Q: What does ML-r2SCAN+rVV10 give for amorphous As<sub>52</sub>S<sub>48</sub> (at.%) (remark: a learned potential made the glass)?
A: The volumetric mass density is 3.4 g/cm^3.

Task: estimate the ML-r2SCAN+rVV10 result for amorphous Si<sub>0.4</sub>Hf<sub>0.34</sub>Zr<sub>0.26</sub>O<sub>1.83</sub>N<sub>0.12</sub> (remark: a learned potential made the glass).
Answer: volumetric mass density 5.5 g/cm^3

Q: What does ML-r2SCAN+rVV10 give for amorphous Si<sub>20</sub>Sb<sub>24</sub>Se<sub>56</sub> (at.%) (remark: a learned potential made the glass)?
A: The volumetric mass density is 4.2 g/cm^3.

Task: estimate the ML-r2SCAN+rVV10 result for amorphous Lu<sub>2</sub>O<sub>3</sub>–Al<sub>2</sub>O<sub>3</sub> (56 mol% Lu<sub>2</sub>O<sub>3</sub>, 44 mol% Al<sub>2</sub>O<sub>3</sub>) (remark: a learned potential made the glass).
Answer: volumetric mass density 6.9 g/cm^3

Q: What does ML-r2SCAN+rVV10 give for amorphous Si82Ni18 oxide (remark: a learned potential made the glass)?
A: The volumetric mass density is 2.5 g/cm^3.

Task: estimate the ML-r2SCAN+rVV10 result for amorphous (Nb<sub>2</sub>O<sub>5</sub>)<sub>0.46</sub>(SiO<sub>2</sub>)<sub>0.54</sub> (remark: a learned potential made the glass).
Answer: volumetric mass density 3.4 g/cm^3

Q: What does ML-r2SCAN+rVV10 give for amorphous (ZrO<sub>2</sub>)<sub>0.596</sub>(HfO<sub>2</sub>)<sub>0.34</sub>(Sc<sub>2</sub>O<sub>3</sub>)<sub>0.064</sub> (remark: a learned potential made the glass)?
A: The volumetric mass density is 6.7 g/cm^3.

Q: What does ML-r2SCAN+rVV10 give for amorphous Si<sub>0.44</sub>Al<sub>0.36</sub>Zr<sub>0.13</sub>B<sub>0.07</sub>O<sub>0.75</sub>N<sub>0.69</sub> (remark: a learned potential made the glass)?
A: The volumetric mass density is 3.3 g/cm^3.